Estimates, from a fitted model

ML-estimated energy gap [electron volts]:
Na9GdTe6: 2.26
Ni2.91In0.09O4: 1.26
AlAg2SbTe4: 0.80
Co2In2Se3O2: 1.17
Ga2CdSiS6 (Fdd2): 3.42
K2Zn(GeSe3)2: 2.17
RbTbCdTe3: 1.76
Ge0.05Te0.97Pb0.95S0.03: 0.32
BaZrS0.14Se2.86: 1.23
La0.02Ce0.98SbS2Br2: 1.93
Cu0.2Co0.8F2: 4.34
Cu2ZnSn0.81Si0.19S4: 1.67
CuAl0.3As0.7O2: 2.54
Cs2NaCrBr6: 2.25
Ca5Si2SeO12: 5.23
NbAg3O4: 2.18
Cs0.95K0.05IO2F2: 4.53
Ge0.9Si0.1S: 1.78
SrSbIO2: 3.23
Sr2V2(SiO5)3: 2.73
DyP2BiO8: 4.40
K2SnI5.6Br0.4: 1.45
RbLu0.2Yb0.8S2: 2.71
dicesium selenide: 3.26